Properties predicted by machine learning for possibly hypothetical materials (not calculations):

Formula	Symmetry	Theory	Imaginary part of the interband dielectric function at 1 eV
Hf2Ga2NiW9	P4/mmm	ML-r2SCAN	42.1
Rh2SnSb	Pmc21	ML-r2SCAN	19.9
Zn₂Au₉	#12	ML-r2SCAN	26.8
LaRu₂Fe₂	#139	ML-r2SCAN	38.9
Mn2SbAs	P-43n	ML-r2SCAN	27.4
RbSr₂InSbBr	#11	ML-r2SCAN+rVV10	3.77
Gd₇V₂Pt₃	#193	ML-r2SCAN	34.1
Cu₃Ag₉Te₄S₁₂	#12	ML-r2SCAN+rVV10	10.7
Zn2In2IrPt2	I-43m	ML-r2SCAN	25.9
Cu5Au5In2	C2/m	ML-r2SCAN	20.4
Ca₃Ag₂In₄	#12	ML-r2SCAN	26.4
BaZnBi₂Pd	#65	ML-r2SCAN+rVV10	23.4